Estimates for ideal, clean interfaces

When a face-centered cubic Ag(111)/orthorhombic Sr2SnS4(010) stack is calculated with estimated r2SCAN+rVV10 (remark: this method failed a lab check: work of separation), the work of separation is 0.61 J/m².
We ran estimated r2SCAN+rVV10 on a cubic Laves phase MgCu2(110)/cubic HfRu(110) stack and found that its work of separation is 3.34 J/m².
When an orthorhombic Cu2SnTe3(101)/orthorhombic Pt3Ge2(001) stack is calculated with estimated r2SCAN+rVV10, the work of separation is 1.18 J/m².
We ran estimated r2SCAN+rVV10 on an orthorhombic LaAsTe(101)/cubic CuI(100) stack and found that its work of separation is 0.56 J/m².
When I4/m Ti5Te4(100) on Fm-3m DyH2(110) is calculated with estimated r2SCAN+rVV10, the work of separation is 1 J/m².
When a cubic Laves phase HfMo2(110)/orthorhombic LaFeO3(100) stack is calculated with estimated r2SCAN+rVV10 (remark: this method failed a lab check: work of separation), the work of separation is 3.01 J/m².
When Pnma SrRuO3(100) on R-3 CaPdF6(01-12) is calculated with estimated r2SCAN+rVV10 (remark: this method failed a lab check: work of separation), the work of separation is 2.97 J/m².
We ran estimated r2SCAN+rVV10 on a monoclinic SrGa4O7(110)/rhombohedral Al4C3(0001) stack and found that its work of separation is 1.5 J/m².
We ran estimated r2SCAN+rVV10 on a delafossite PtCoO2(01-12)/orthorhombic RbO(001) stack (remark: this method failed a lab check: work of separation) and found that its work of separation is 0.57 J/m².
We ran estimated r2SCAN+rVV10 on Pm-3m YZn(111) on P4/mmm TiAl(101) and found that its work of separation is 2.81 J/m².
When a tetragonal Ta4N5(100)/hexagonal AuSn(10-11) stack is calculated with estimated r2SCAN+rVV10, the work of separation is 1.98 J/m².
When P4/mmm CoPt(001) on C2/c BiO2(111) is calculated with estimated r2SCAN+rVV10 (remark: this method failed a lab check: work of separation), the work of separation is 3.51 J/m².
When a hexagonal Ru2B3(10-10)/inverse perovskite Ti3InN(110) stack is calculated with estimated r2SCAN+rVV10, the work of separation is 5.52 J/m².
We ran estimated r2SCAN+rVV10 on a monoclinic MoO2(010)/hexagonal MoN(11-20) stack and found that its work of separation is 2.55 J/m².
We ran estimated r2SCAN+rVV10 on Pnnm CrB4(001) on Fm-3m Th(111) and found that its work of separation is 3.66 J/m².
We ran estimated r2SCAN+rVV10 on Ia-3 Dy2O3(110) on I23 Bi12SiO20(110) and found that its work of separation is 1.54 J/m².
When Cmcm NiB(010) on Cmcm CaAg(010) is calculated with estimated r2SCAN+rVV10, the work of separation is 2.01 J/m².
We ran estimated r2SCAN+rVV10 on Fm-3m NaF(100) on Fm-3m LiF(100) and found that its work of separation is 0.29 J/m².
We ran estimated r2SCAN+rVV10 on an orthorhombic Ag2SO4(111)/B1 LiF(100) stack and found that its work of separation is 0.4 J/m².
When P-6m2 MoC(11-20) on Pm-3m BaSnO3(100) is calculated with estimated r2SCAN+rVV10 (remark: this method failed a lab check: work of separation), the work of separation is 2.45 J/m².
We ran estimated r2SCAN+rVV10 on a cubic NaBr(100)/cubic GaN(100) stack and found that its work of separation is 0.58 J/m².
We ran estimated r2SCAN+rVV10 on a cubic LaPb3(100)/orthorhombic AuSn4(001) stack and found that its work of separation is 1.34 J/m².
We ran estimated r2SCAN+rVV10 on R-3c InF3(01-12) on P-3m1 Sm2O2S(0001) and found that its work of separation is 1.47 J/m².
We ran estimated r2SCAN+rVV10 on a bcc Cs(100)/413 MAX phase AlTi4N3(0001) stack and found that its work of separation is 1.01 J/m².
When a cubic CoGa(110)/cubic Ta3Al2C(110) stack is calculated with estimated r2SCAN+rVV10, the work of separation is 3.7 J/m².
We ran estimated r2SCAN+rVV10 on a hexagonal BeO(11-20)/orthorhombic AlTaO4(001) stack and found that its work of separation is 0.3 J/m².
We ran estimated r2SCAN+rVV10 on a marcasite-type OsSb2(010)/zircon-type HfSiO4(100) stack and found that its work of separation is 0.65 J/m².
When a rhombohedral ZnSnF6(01-12)/orthorhombic BiNbO4(010) stack is calculated with estimated r2SCAN+rVV10, the work of separation is 0.25 J/m².
When I4/mcm W5Si3(110) on I41/a SrWO4(112) is calculated with estimated r2SCAN+rVV10 (remark: this method failed a lab check: work of separation), the work of separation is 1.21 J/m².
We ran estimated r2SCAN+rVV10 on P6/mmm VB2(10-12) on P4/nmm LaCuOSe(100) (remark: this method failed a lab check: work of separation) and found that its work of separation is 1.74 J/m².
When I4/mmm Gd2BiO2(001) on P4132 Ta3Al2C(110) is calculated with estimated r2SCAN+rVV10, the work of separation is 2.41 J/m².
We ran estimated r2SCAN+rVV10 on Fm-3m TaN(100) on Fm-3m DyH2(110) and found that its work of separation is 1.83 J/m².